compound & functional & remark & shift in threshold voltage [V] \\
\hline
amorphous SiO2/HfO2 with a mixed-oxide dipole layer (75% Ta, 25% Ba) & ML-r²SCAN & a learned potential made the glass; this method failed a lab check; the HfO2 is largely crystalline & -0.550 \\
amorphous SiO2/HfO2 with a mixed-oxide dipole layer (75% Ba, 25% Lu) & ML-r²SCAN & a learned potential made the glass; this method failed a lab check; the HfO2 is largely crystalline & -1.128 \\
amorphous SiO2/HfO2 with a mixed-oxide dipole layer (50% Nb, 50% Tm) & ML-r²SCAN & a learned potential made the glass; this method failed a lab check; the HfO2 is largely crystalline & -0.078 \\
amorphous SiO2/HfO2 interface with 3.6×10¹⁴ cations per cm² (50% B, 50% Cs) added as an oxide layer & ML-r²SCAN & a learned potential made the glass; this method failed a lab check; the HfO2 is largely crystalline & -1.485 \\
amorphous SiO2/HfO2 with a mixed-oxide dipole layer (50% Lu, 50% Zr) & ML-r²SCAN & a learned potential made the glass; this method failed a lab check; the HfO2 is largely crystalline & -0.143 \\
amorphous SiO2/HfO2 with an oxide layer of 75% Ge and 25% Bi & ML-r²SCAN & a learned potential made the glass; this method failed a lab check; the HfO2 is largely crystalline & -0.357 \\
amorphous SiO2/HfO2 with a mixed-oxide dipole layer (75% Y, 25% Mg) & ML-r²SCAN & a learned potential made the glass; this method failed a lab check; the HfO2 is largely crystalline & -0.390 \\
amorphous SiO2/HfO2 with a mixed-oxide dipole layer (75% Ga, 25% Pb) & ML-r²SCAN & a learned potential made the glass; this method failed a lab check; the HfO2 is largely crystalline & -0.269 \\
amorphous SiO2/HfO2 with a mixed-oxide dipole layer (75% Y, 25% Nb) & ML-r²SCAN & a learned potential made the glass; this method failed a lab check; the HfO2 is largely crystalline & -0.284 \\
amorphous SiO2/HfO2 with a mixed-oxide dipole layer (75% B, 25% Ga) & ML-r²SCAN & a learned potential made the glass; this method failed a lab check; the HfO2 is largely crystalline & -0.067 \\
amorphous SiO2/HfO2 with an oxide layer of 50% Be and 50% Ce & ML-r²SCAN & a learned potential made the glass; this method failed a lab check; the HfO2 is largely crystalline & -0.318 \\
amorphous SiO2/HfO2 with a mixed-oxide dipole layer (75% Pa, 25% Sm) & ML-r²SCAN & a learned potential made the glass; this method failed a lab check; the HfO2 is largely crystalline & -0.199 \\
amorphous SiO2/HfO2 with an oxide layer of 75% Lu and 25% Hg & ML-r²SCAN & a learned potential made the glass; this method failed a lab check; the HfO2 is largely crystalline & -0.539 \\
amorphous SiO2/HfO2 with a mixed-oxide dipole layer (75% La, 25% Ti) & ML-r²SCAN & a learned potential made the glass; this method failed a lab check; the HfO2 is largely crystalline & -0.496 \\
amorphous SiO2/HfO2 with a mixed-oxide dipole layer (75% In, 25% Pr) & ML-r²SCAN & a learned potential made the glass; this method failed a lab check; the HfO2 is largely crystalline & -0.291 \\
amorphous SiO2/HfO2 with an oxide layer of 75% C and 25% Dy & ML-r²SCAN & a learned potential made the glass; this method failed a lab check; the HfO2 is largely crystalline & -0.499 \\
amorphous SiO2/HfO2 with a mixed-oxide dipole layer (75% Li, 25% Bi) & ML-r²SCAN & a learned potential made the glass; this method failed a lab check; the HfO2 is largely crystalline & -1.014 \\
amorphous SiO2/HfO2 with a mixed-oxide dipole layer (75% La, 25% Sm) & ML-r²SCAN & a learned potential made the glass; this method failed a lab check; the HfO2 is largely crystalline & -0.613 \\
amorphous SiO2–HfO2 dielectric stack whose aluminum oxide interlayer contains 10.9×10¹⁴ cations per square centimetre & ML-r²SCAN & a learned potential made the glass; this method failed a lab check; the HfO2 is largely crystalline & 0.200 \\
amorphous SiO2/HfO2 with an oxide layer of 50% Li and 50% Zr & ML-r²SCAN & a learned potential made the glass; this method failed a lab check; the HfO2 is largely crystalline & -0.561 \\
amorphous SiO2/HfO2 with a mixed-oxide dipole layer (75% Be, 25% Ba) & ML-r²SCAN & a learned potential made the glass; this method failed a lab check; the HfO2 is largely crystalline & -0.417 \\
amorphous SiO2/HfO2 with an oxide layer of 75% Lu and 25% Ga & ML-r²SCAN & a learned potential made the glass; this method failed a lab check; the HfO2 is largely crystalline & -0.171 \\
amorphous SiO2/HfO2 with an oxide layer of 75% C and 25% Cs & ML-r²SCAN & a learned potential made the glass; this method failed a lab check; the HfO2 is largely crystalline & -1.280 \\
amorphous SiO2/HfO2 with an oxide layer of 50% Dy and 50% Li, at 3.6×10¹⁴ cations/cm² & ML-r²SCAN & a learned potential made the glass; this method failed a lab check; the HfO2 is largely crystalline & -0.677 \\
amorphous SiO2/HfO2 with a mixed-oxide dipole layer (75% Ag, 25% Ga) & ML-r²SCAN & a learned potential made the glass; this method failed a lab check; the HfO2 is largely crystalline & -0.795 \\
amorphous SiO2/HfO2 with a mixed-oxide dipole layer (50% Al, 50% Mo) & ML-r²SCAN & a learned potential made the glass; this method failed a lab check; the HfO2 is largely crystalline & 0.028 \\
amorphous SiO2/HfO2 with an oxide layer of Bi & ML-r²SCAN & a learned potential made the glass; this method failed a lab check; the HfO2 is largely crystalline & -0.719 \\
amorphous SiO2/HfO2 with a mixed-oxide dipole layer (50% Mo, 50% Sm) & ML-r²SCAN & a learned potential made the glass; this method failed a lab check; the HfO2 is largely crystalline & -0.318 \\
amorphous SiO2/HfO2 with a mixed-oxide dipole layer (50% Al, 50% Sm) & ML-r²SCAN & a learned potential made the glass; this method failed a lab check; the HfO2 is largely crystalline & -0.253 \\
amorphous SiO2/HfO2 with a mixed-oxide dipole layer (75% Ba, 25% Tc) & ML-r²SCAN & a learned potential made the glass; this method failed a lab check; the HfO2 is largely crystalline & -1.055 \\
amorphous SiO2/HfO2 with a mixed-oxide dipole layer (75% Gd, 25% Sr) & ML-r²SCAN & a learned potential made the glass; this method failed a lab check; the HfO2 is largely crystalline & -0.671 \\
amorphous SiO2/HfO2 with a mixed-oxide dipole layer (50% P, 50% V) & ML-r²SCAN & a learned potential made the glass; this method failed a lab check; the HfO2 is largely crystalline & -0.387 \\